# Properties predicted by machine learning for known or invented materials (not simulated directly)

| Formula | Space group | System | Theory | Result |
|---|---|---|---|---|
| Tl$_{2}$RbFr$_{3}$H$_{6}$ | P$\bar{3}$m1, no. 164 | - | ML-r2SCAN+rVV10 | c-axis electron effective mass 0.42 m₀ |
| Mg$_{2}$SiGeAsN$_{5}$ | P2$_{1}$, no. 4 | T = 300 K | ML-r2SCAN | v$_{median}$ of heat-carrying phonons 4.38 km s⁻¹ |